Properties predicted by machine learning for materials that may not exist (not first-principles results):

ML-r²SCAN run on RbNbSc2O6 (Pmn21) (remark: without LO-TO splitting) finished: highest phonon wavenumber at q = 0 (without LO–TO splitting) = 801 1/cm
ML-r2SCAN+rVV10 run on KMg4P3 (C2/m) (remark: without LO-TO splitting) finished: highest phonon wavenumber at q = 0 (without LO–TO splitting) = 384 1/cm
ML-r²SCAN run on TiFeP (Pnma) (remark: without LO-TO splitting) finished: highest phonon wavenumber at q = 0 (without LO–TO splitting) = 421 1/cm
ML-r²SCAN run on Ca7ZnGe16O40 (Cm) (remark: without LO-TO splitting) finished: highest phonon wavenumber at q = 0 (without LO–TO splitting) = 836 1/cm
ML-r2SCAN+U run on SrCaCrF7 (Pnma) (remark: without LO-TO splitting) finished: highest phonon wavenumber at q = 0 (without LO–TO splitting) = 609 1/cm
ML-r²SCAN run on Bi3Se4At (R3m) (remark: without LO-TO splitting) finished: highest phonon wavenumber at q = 0 (without LO–TO splitting) = 175 1/cm
ML-r2SCAN+rVV10 run on BaTe3 (Aea2) (remark: without LO-TO splitting) finished: highest phonon wavenumber at q = 0 (without LO–TO splitting) = 163 1/cm
ML-r²SCAN run on V2BiAs3PdO14 (C2/c) (remark: without LO-TO splitting) finished: highest phonon wavenumber at q = 0 (without LO–TO splitting) = 954 1/cm
ML-r2SCAN+rVV10 run on monoclinic Ho2O3 (remark: without LO-TO splitting) finished: highest phonon wavenumber at q = 0 (without LO–TO splitting) = 624 1/cm
ML-PBEsol+U run on BaBe3Zn21Cd7O32 (P-43m) (remark: without LO-TO splitting) finished: highest phonon wavenumber at q = 0 (without LO–TO splitting) = 663 1/cm
ML-r²SCAN run on K2MgPuO6 (Fm-3m) (remark: without LO-TO splitting) finished: highest phonon wavenumber at q = 0 (without LO–TO splitting) = 737 1/cm
ML-r2SCAN+U run on MnV(AsO4)2F2 (P-1) (remark: without LO-TO splitting) finished: highest phonon wavenumber at q = 0 (without LO–TO splitting) = 982 1/cm